# A fitted model's guesses

[ML-DFT-r2SCAN] Sc3Ti2TaN6 (C2/m): ħω_p (max) = 5.9 eV
[ML-DFT-r2SCAN] Nb3Sb6Mo3Se17 (Cm): ħω_p (max) = 1.4 eV
[ML-r2SCAN+rVV10] Y6Hf3Se2S (C2/m): ħω_p (max) = 2.3 eV
[ML-DFT-r2SCAN] Sc9Cu10Sb2Rh3 (P6_3/mcm): ħω_p (max) = 2.6 eV
[ML-r2SCAN+rVV10] SrAuCrTe3 (P2_1/m): ħω_p (max) = 1.2 eV
[ML-DFT-r2SCAN] Ag3Cd13 (Amm2): ħω_p (max) = 7.6 eV
[ML-DFT-r2SCAN] Ca2Pd2Sn (C2/c): ħω_p (max) = 4.1 eV
[ML-DFT-r2SCAN] Ba2C12HF (P-6m2): ħω_p (max) = 4.8 eV
[ML-DFT-r2SCAN] Ba6CaGaAg2Au2 (P4mm): ħω_p (max) = 3.1 eV
[ML-r2SCAN+U] SrAm2Ti2O7 (I4/mmm): ħω_p (max) = 0.8 eV
[ML-DFT-r2SCAN] Ba3Ag3Al (C2/m): ħω_p (max) = 2.6 eV
[ML-DFT-r2SCAN] Bi4ScAg (P4/mmm): ħω_p (max) = 6.3 eV
[ML-DFT-r2SCAN] Zn6Cu5B (Immm): ħω_p (max) = 7.6 eV
[ML-DFT-r2SCAN] Nb5Al3 (I4/mcm): ħω_p (max) = 3.1 eV
[ML-DFT-r2SCAN] V3MnCr (C2/m): ħω_p (max) = 5.1 eV
[ML-DFT-r2SCAN] Y2ZnIn3 (Fmmm): ħω_p (max) = 4.4 eV
[ML-DFT-r2SCAN] Ni3S8 (R-3): ħω_p (max) = 2.7 eV
[ML-DFT-r2SCAN] Ca3ZrCd2Ge6Rh6 (P-1): ħω_p (max) = 3.4 eV
[ML-DFT-r2SCAN] Y3CuAg3Ge2 (P-62m): ħω_p (max) = 4.1 eV
[ML-DFT-r2SCAN] Hf2Ti6W8C3N9 (P-42m): ħω_p (max) = 4.7 eV
[ML-DFT-r2SCAN] Fe3Ir5P4 (I-42m): ħω_p (max) = 2.1 eV
[ML-DFT-r2SCAN] FZnSn (Pnma): ħω_p (max) = 6.0 eV
[ML-DFT-r2SCAN] Hf2MgRh (Cmcm): ħω_p (max) = 3.8 eV
[ML-DFT-r2SCAN] Ga2ZnOs (Cmcm): ħω_p (max) = 3.1 eV
[ML-r2SCAN+rVV10] Zn2Sn2As3P (P-3m1): ħω_p (max) = 0.9 eV
[ML-DFT-r2SCAN] HfCu2Te (P6_3/mmc): ħω_p (max) = 2.3 eV
[ML-r2SCAN+rVV10] SnSbSe3 (P2_1/m): ħω_p (max) = 2.8 eV
[ML-DFT-r2SCAN] Ba3Co4In4 (I-42m): ħω_p (max) = 2.0 eV
[ML-DFT-r2SCAN] BaYHfAl4 (P4/mmm): ħω_p (max) = 4.0 eV
[ML-DFT-r2SCAN] Ba2NiCuP (P-1): ħω_p (max) = 2.4 eV
[ML-r2SCAN+rVV10] Sr3Cd2Ag4 (P4): ħω_p (max) = 4.2 eV
[ML-DFT-r2SCAN] Zr4Sc2Al3Ag (Imm2): ħω_p (max) = 3.0 eV